Neural-network predictions (not simulated directly).

compound  symmetry  theory  result
Tb<sub>7</sub>Zn<sub>3</sub>Si<sub>4</sub>Pt<sub>5</sub>  P4/mmm  ML-r²SCAN, quasi-harmonic to first order  α<sub>V</sub>/3 at 300 K (r2SCAN) 11 ×10⁻⁶ K⁻¹
K<sub>3</sub>N  Pnma  ML-r²SCAN, quasi-harmonic to first order  α<sub>V</sub>/3 at 300 K (r2SCAN) 35 ×10⁻⁶ K⁻¹
LuYO3  R-3  ML-r²SCAN, quasi-harmonic to first order  α<sub>V</sub>/3 at 300 K (r2SCAN) 6 ×10⁻⁶ K⁻¹
Sc<sub>2</sub>Ir<sub>2</sub>Co  Immm  ML-r²SCAN, quasi-harmonic to first order  α<sub>V</sub>/3 at 300 K (r2SCAN) 9 ×10⁻⁶ K⁻¹
Nd<sub>3</sub>Hf<sub>12</sub>As<sub>4</sub>Se<sub>3</sub>  I-43d  ML-r²SCAN, quasi-harmonic to first order  α<sub>V</sub>/3 at 300 K (r2SCAN) 9 ×10⁻⁶ K⁻¹
Sr3Ga4O9  Cmm2  ML-r²SCAN, quasi-harmonic to first order  α<sub>V</sub>/3 at 300 K (r2SCAN) 7 ×10⁻⁶ K⁻¹
CuGaO<sub>2</sub>  P6<sub>3</sub>/mmc  ML-r²SCAN, quasi-harmonic to first order  α<sub>V</sub>/3 at 300 K (r2SCAN) 7 ×10⁻⁶ K⁻¹
Sc12Fe8Ge5O20  P2  ML-r²SCAN+rVV10, quasi-harmonic to first order  α<sub>V</sub>/3 at 300 K (r2SCAN) 7 ×10⁻⁶ K⁻¹
Nd<sub>2</sub>Mo<sub>2</sub>O<sub>7</sub>  I4<sub>1</sub>/a  ML-r²SCAN+U  mean linear CTE at 300 K 9 ×10⁻⁶ K⁻¹
BaGe2O5  Cmce  ML-r2SCAN meta-GGA  mean linear CTE at 300 K 10 ×10⁻⁶ K⁻¹
Nd3SiN3  P-1  ML-r2SCAN meta-GGA  mean linear CTE at 300 K 8 ×10⁻⁶ K⁻¹
CaTi2CoPbO6  P-1  ML-r2SCAN meta-GGA  mean linear CTE at 300 K 9 ×10⁻⁶ K⁻¹
Nb<sub>2</sub>O<sub>5</sub>  C2/c  ML-r2SCAN meta-GGA  mean linear CTE at 300 K 4 ×10⁻⁶ K⁻¹
Mn<sub>2</sub>P  I4/mcm  ML-r2SCAN meta-GGA  mean linear CTE at 300 K 15 ×10⁻⁶ K⁻¹
NbAg<sub>3</sub>B<sub>3</sub>Rh<sub>9</sub>  P6<sub>3</sub>/mmc  ML-r²SCAN, quasi-harmonic to first order  α<sub>V</sub>/3 at 300 K (r2SCAN) 10 ×10⁻⁶ K⁻¹
Ga<sub>8</sub>Cu<sub>3</sub>Rh<sub>3</sub>  C2/m  ML-r²SCAN, quasi-harmonic to first order  α<sub>V</sub>/3 at 300 K (r2SCAN) 14 ×10⁻⁶ K⁻¹